Surrogate-model predictions

P63/mmc Co(10-11) on I4/mmm NbPd3(101) by ML-predicted r²SCAN+rVV10 -> interface separation energy 4.88 J/m^2
Im-3m Na(110) on Pmmn Cu3Ge(001) by ML-predicted r²SCAN+rVV10 -> interface separation energy 1.29 J/m^2
orthorhombic BeSiN2 (010)/orthorhombic TcP3 (100) interface by ML-predicted r²SCAN+rVV10 -> interface separation energy 2.04 J/m^2
tetragonal WO3 (001)/tetragonal SrMoO4 (001) interface by ML-predicted r²SCAN+rVV10 -> interface separation energy 0.64 J/m^2
tetragonal FePt (001)/tetragonal Hf2Ge (112) interface by ML-predicted r²SCAN+rVV10 -> interface separation energy 4.13 J/m^2
orthorhombic Ga (111)/orthorhombic NiSi (111) interface by ML-predicted r²SCAN+rVV10 -> interface separation energy 2.77 J/m^2
cubic Au (110)/tetragonal CuGaS2 (101) interface by ML-predicted r²SCAN+rVV10 (remark: this method failed a lab check: work of separation) -> interface separation energy 1.21 J/m^2
hexagonal LaZn5 (10-10)/cubic InTe (100) interface by ML-predicted r²SCAN+rVV10 -> interface separation energy 1.57 J/m^2